Surrogate-model predictions for known or invented materials:

crystal, space group, system, theory, remark, result
Au(111) on AgCu2PS4(110), -, -, ML-r²SCAN+rVV10 with HSE06 band edges, this method failed a lab check, electron barrier 1.60 eV
TeZnSn2As4, I-4, "neutral vacant As site, As-rich regime", ML-DFT-r2SCAN, -, formation energy 1.19 eV
Ti4Ni2As3(010), Amm2, -, ML-DFT-r2SCAN, -, surface energy 1.59 J/m²
Pm-3m SmRh(110) on F-43m TiPtGe(110), -, -, ML-r²SCAN+rVV10 with HSE06 band edges, this method failed a lab check; 4f levels left out, electron barrier 0.92 eV
ScRh3 on Ge(001), -, -, ML-DFT-r2SCAN, -, interface energy -0.32 J/m²
"HfO2–ZrO2–GeO2 glass (58 mol% HfO2, 26 mol% ZrO2, 16 mol% GeO2)", -, -, ML-r²SCAN with HSE06's shift, a learned potential made the glass; this method failed a lab check, predicted Tauc gap 5.27 eV
Zn4Te3Se, P-43m, interstitial H, "an ML model of the study of a defect (r²SCAN+rVV10, against HSE06's band edges)", further charges may be stable, "defect's formation energy in mid-gap, under the growth that favours it 2.13 eV"
amorphous Si92Zr8 oxynitride with 31% N, -, -, ML-DFT-r2SCAN, a learned potential made the glass, static dielectric constant 6.04
Mg14Mn5V8O33, Pmn21, -, ML-r²SCAN+U, without LO-TO splitting, highest zone-center phonon frequency 707 cm⁻¹
Si0.125Ge0.875/In0.3125Ga0.6875Sb on GaAs(110), -, -, ML-HSE06 with spin–orbit coupling, this method failed a lab check, electron barrier from the first layer into the second -0.17 eV
C17H16N4S, P-1, -, ML-r²SCAN+rVV10, -, predicted band gap 2.62 eV
Ca2SiO4(100) grown on Fe2B(101), -, -, ML-r²SCAN+rVV10, this method failed a lab check, work of separation 1.52 J/m²
ZrNb2B6, P6/mmm, -, ML-DFT-r2SCAN, -, resistivity at 300 K 9.5 μΩ cm
Mg2Sc2Te11S6N8, Cm, -, ML-r²SCAN+rVV10, -, formation energy -0.39 eV per atom
amorphous Sr29As21Te38S12, -, -, ML-r²SCAN+rVV10, a learned potential made the glass, density 4.89 g/cm³
Ca3TiPt2F18, Fm-3m, -, ML-DFT-HSE06, -, electronic permittivity 2.18